Read every value below as a machine-learned estimate of what the stated method would give, not as a calculation or measurement. Some random noise has been added.

The surrogate HSE06 neutral binding energy (referenced to the two isolated neutral defects, positive if pairing is favoured) for a single Mg atom replacing Al immediately neighbouring a single Hf interstitial in AlN (P63mc) is 5.16 eV.
The defect-pair binding energy (all species neutral, positive for attraction) that surrogate HSE06 assigns to the nearest-neighbour configuration of the vanadium-on-W substitution and the Li-on-W substitution in monolayer WSe2 is 0.8 eV.
The table lists the surrogate HSE06 defect-pair binding energy (all species neutral, positive for attraction) for a single Sn atom replacing W paired with a single Cl interstitial at nearest-neighbour distance in WS2 (P63/mmc) as about 0.7 eV.
The surrogate HSE06 number for the neutral-state binding energy of one Zr atom in an interstitial position in the first coordination shell of the Na interstitial in InP is 0.9 eV.
The short answer is that the surrogate HSE06 pairwise binding energy for the Hf_W substitutional defect paired with one As atom in place of a host S atom at nearest-neighbour distance in bulk 2H-WS2 (remark: all defects neutral) is 0.5 eV.
For reference, the surrogate HSE06 binding energy (neutral pair relative to its separate neutral parts, positive if bound) for interstitial O next to the As-on-O substitution in ZrO2 is 3.2 eV.
The surrogate HSE06 value of the pair stabilization energy (energy saved by combining two neutral defects into a neutral complex) for rock-salt MgO containing In on the Mg sublattice and Se substituting for O as nearest neighbours is about 0.5 eV.
The short answer is that the surrogate HSE06 binding energy (neutral pair relative to its separate neutral parts, positive if bound) for anatase TiO2 with Cl at an interstitial site sitting right next to P at a site normally held by Ti is 2.9 eV.
Surrogate HSE06 predicts the pairwise binding energy for rock-salt MgO containing the Fe interstitial and Ag on the Mg sublattice as nearest neighbours (remark: all defects neutral) to be 5.3 eV.
As for Ni on the Zr sublattice directly beside a single N atom replacing O in monoclinic ZrO2, the neutral-state binding energy with surrogate HSE06 comes out at about 1.0 eV.
Surrogate HSE06 predicts the pair binding strength (energy by which the neutral pair lies below its separate neutral constituents) for an extra Ag atom between lattice sites and a single C atom replacing O side by side in θ-Al2O3 to be about 3.7 eV.
Note that the surrogate HSE06 pair binding energy (energy of the isolated neutral defects minus that of the neutral pair) for a defect pair in θ-Al2O3 with Be occupying one Al site next to the P_Al substitutional defect is 5.7 eV.
In the case of α-quartz SiO2 containing a single F atom replacing O and Sr at a site normally held by Si as nearest neighbours, the pair binding strength (energy by which the neutral pair lies below its separate neutral constituents) from surrogate HSE06 is 7.37 eV.
